Rough figures, taken from calculations and perturbed at random

Formula	Space group	System	Functional	Remark	Result
AlN	P63mc	Mn migration by the interstitial mechanism, wurtzite, charge +1	approximate r2SCAN	The lowest form's or the saddle's largest moves, in the smaller cell and then in HSE06, add up to over 0.8 Å, so HSE06's value is less sure; At the highest saddle the closed shell isn't the lowest electronic state; If the spin changes on the way, to 4 unpaired electrons, the barrier in r2SCAN could be as low as 0.92 eV; If the spin changes on the way, to 4 unpaired electrons, the barrier in HSE06 could be as low as 0.72 eV; If the spin changes on the way, to 2 unpaired electrons, the barrier in r2SCAN in the smaller cell could be as low as 1.69 eV	migration energy for two-dimensional diffusion in the (0 0 1) plane 2.69 eV
3C-carborundum	F-43m, no. 216	interstitial Pt diffusion, neutral	approximate HSE06	-	Em (3D) 2.37 eV
bulk 2H-moly disulfide	P63/mmc, no. 194	interstitial Zn diffusion, neutral	approximate r2SCAN	-	migration energy for two-dimensional diffusion in the (0 0 1) plane 1.08 eV
ordered crystalline indium gallium zinc oxide	P2/m, no. 10	interstitial Cr diffusion, +3 charge state, unpaired electrons: 3	approximate r2SCAN	r2SCAN's barrier changed by +0.41 eV from the smaller supercell to the larger, so it may not be converged in the cell's size	E_mig along [0 1 0] 1.33 eV